Rough figures, taken from calculations and perturbed at random.

Modelling the complex formed by interstitial H and C at the Al position in α-aluminum oxide with approximate HSE06, one finds that the pair binding energy (neutral defects, > 0 is attractive) is 5.05 eV.
The table lists the approximate r2SCAN with HSE06 band edges p-SBH for ZrRuSi in contact with β-Ga2O3(100) (remark: this method failed its lab check) as 3.5 eV.
The table lists the approximate HSE06 + spin-orbit coupling bulk-to-site segregation energy for As for Si in plane 4 (site 2, with 4 Si as neighbours) at a contact of amorphous Co0.50Si0.50 on Si, sample 2 as about -0.5 eV.
For C on N's site next to Si on N's site in β-Si3N4 (P63/m), we find the approximate HSE06 metastable charge-state transition level (1-/0) under the CBM to be about 0.11 eV.
Note that the approximate HSE06 pair binding energy (neutral defects, > 0 is attractive) for the complex formed by interstitial Li and Al at the Ga position in wurtzite gallium nitride (P6_3mc) is about -0.03 eV.
Evaluating the barrier height for electrons going from ScAlN2 to AgAlO2 for the AgAlO2(11-20) (P6_3/mmc)/ScAlN2(100) (Pmc2_1) [wurtzite (11-20)] interface with approximate r2SCAN+rVV10 with HSE06 band edges gives about -2.56 eV.
According to approximate HSE06, the metastable charge-state transition level (1-/0) referenced to the VBM for the complex formed by the Zr vacancy and Ta at the Zr position in baddeleyite (zirconium dioxide) (remark: the host may rearrange around Ta_Zr–v_Zr(0)) equals 1.8 eV.
Applied to Imma Ca3GeO(110) on R-3m MgAl2Se4(0001), approximate r2SCAN+rVV10 gives the work of separation W_sep as 0.36 J/m2.
If approximate r2SCAN is used for Bi in place of Ge or Si at the interface of Si0.75Ge0.25 on Si(110) (1.19×10¹⁴ per cm²) (remark: the alloy is an ordered stand-in), the resulting dopant segregation energy (interface minus Si bulk) is 0.02 eV.
For the W Σ3(111) GB, configuration 2, with a tight-site vacancy, the energy of segregation per defect expected from approximate r2SCAN (Ansatz, on a learned potential's structure, grain ang: 15, mesh ang: 32, relaxed ang: 10) is -4.66 eV.
